Values estimated by a neural network for real and hypothetical materials (not first-principles results):

Calculations on K3LiU3In3GaS12 (C2/c) with ML-r²SCAN+rVV10 yield an incompressibility of 36.7 GPa.

Calculations on the (010) surface of Ag2Cd2AlTa3O12 (Cc) with ML-DFT (PBEsol) yield an ionization potential (IP) of 5.94 eV.

With ML-DFT (r2SCAN), we obtain for La5C (R-3m) a formation energy per atom of -0.08 eV atom⁻¹.

Calculations on a Fm-3m Rb2Se (111)/F-43m InP (110) junction with ML-r²SCAN+rVV10 with HSE06 band edges yield a valence band discontinuity ΔE_v (positive if higher in the film) of 0.54 eV.

Calculations on CHN5O2 (P2_1) with ML-r²SCAN+rVV10 yield a m_h* of 10.4 m_e.

Calculations on an Aem2 Bi2TeO5 (100)/Pa-3 RuTe2 (110) junction with ML-r²SCAN+rVV10 with HSE06 band edges yield a valence band discontinuity ΔE_v (positive if higher in the film) of -1.21 eV.

With ML-DFT (r2SCAN), we obtain for ZrTa2Ga(110) (Cmcm) a work function Φ of 3.79 eV.

Calculations on NiGa2Bi(010) (Pnma) with ML-RPBE yield a DFT-RPBE adsorption energy E_ads of H of 0.15 eV.

With ML-r²SCAN+rVV10, we obtain for TaMnTe3 (2L) (remark: this method failed a lab check) a W_sep of 0.327 J m⁻².

Calculations on a dilute Sb solute in Rh (P63/mmc) with ML-DFT (r2SCAN) yield a heat of solution ΔH_sol from the pure element of -0.45 eV.

With ML-r²SCAN+rVV10 with HSE06 band edges, we obtain for a P-3m1 HfS2 (0001)/Pnna GeAsSe (001) junction a valence band discontinuity ΔE_v (positive if higher in the film) of -0.70 eV.

Calculations on the Pm-3m LaMg (110)/P-3m1 La2O3 (0001) contact with ML-r²SCAN+rVV10 with HSE06 band edges (remark: this method failed a lab check) yield an E_c − E_F at the interface of 1.05 eV.

Calculations on Mg_Ga in Ba2GaGeN (P2_1/m) (at the chemical potential limit most favorable to the defect) with ML-r²SCAN+rVV10 with HSE06 band edges (remark: further charges may be stable) yield a formation energy with the Fermi level at midgap of 0.95 eV.

With ML-r²SCAN with HSE06 band edges, we obtain for a ZrRuSi contact on 6H-SiC (000-1) (remark: this method failed a lab check) an E_c − E_F at the interface of 1.12 eV.

With ML-hybrid DFT (HSE06), we obtain for CuSeO4 (P-1) a predicted VBM–CBM gap of 3.93 eV.

Calculations on CoSi2 on F-terminated diamond(111) with ML-DFT (r2SCAN) yield an interfacial energy γ of -3.77 J m⁻².

Calculations on 1L h-BN supported on Y (0001) with ML-r²SCAN+rVV10 with HSE06 band edges (remark: this method failed a lab check) yield an E_c − E_F at the interface of 1.44 eV.

Calculations on the (11-20) surface of K6PdSi2 (R-3m) with ML-DFT (r2SCAN) yield a work function Φ of 1.94 eV.

With ML-r²SCAN+rVV10, we obtain for ordered Ba1.5Sr1.5Ga2Se6 (C2/c) an electron effective mass m* of 0.53 m_e.

Calculations on CdAlIO6 (P-31c) with ML-DFT (r2SCAN) (remark: without LO-TO splitting) yield a highest phonon wavenumber at q = 0 (without LO–TO splitting) of 771 cm-1.

With an ML model of a dielectric-dependent hybrid with spin–orbit coupling, we obtain for the LaScxIn1−xO3 (x = 0.25)/BaxCa1−xSnO3 (x = 0.5) heterojunction, (001) orientation, at the in-plane lattice constant of AgNbO3 (remark: this method failed a lab check) a conduction band discontinuity ΔE_c (positive if higher in the second layer) of -2.23 eV.

With ML-r²SCAN+rVV10 with HSE06 band edges, we obtain for a Fm-3m HfO2 (110)/I-42d CuBSe2 (101) junction, fit 2 a valence band discontinuity ΔE_v (positive if higher in the film) of -2.85 eV.

Calculations on (MgO)0.658(La2O3)0.139(Ta2O5)0.127(SiO2)0.076 glass with ML-DFT (r2SCAN) (remark: a learned potential made the glass) yield a predicted electronic band gap taking tail states into account of 4.03 eV.

Calculations on Si0.6Sc0.28Ta0.07Al0.05O0.99N0.58 glass with an ML model of a learned potential yield a specific mass of 3.46 g/cm^3.

With ML-r²SCAN+rVV10, we obtain for Th2SbPd6 (P4/mmm) a formation energy per atom of -0.84 eV atom⁻¹.

Calculations on the (001) surface of ZrO2 (C2/m) with ML-r²SCAN+rVV10 yield a surface energy of 1.01 J m⁻².

Calculations on β-Ga2O3/β-AlIn0.25Ga0.75O3 on β-Al0.75In0.5Ga0.75O3(001) with an ML model of a dielectric-dependent hybrid with spin–orbit coupling (remark: this method failed a lab check) yield a valence band discontinuity ΔE_v (positive if higher in the first layer) of 0.17 eV.

With ML-DFT (r2SCAN), we obtain for Hg solute in Cu at 400 K a ΔG_seg at grain boundaries of -0.55 eV.

Calculations on migration of the Pb vacancy in antiferroelectric orthorhombic PbHfO3 (ion charge: 2, path: the easiest) with ML-HSE06 on a learned potential's paths yield a barrier height for migration of 2.92 eV.

With ML-hybrid DFT (HSE06), we obtain for TlScGeBr6 (R-3) a predicted VBM–CBM gap of 3.48 eV.

Calculations on WN on InGaP2(110) with ML-DFT (r2SCAN) yield an interfacial energy γ of -0.97 J m⁻².

Calculations on P0.91Ba0.09O1.18N0.79 glass with ML-r²SCAN+rVV10 (remark: a learned potential made the glass) yield an elastic modulus of 86 GPa.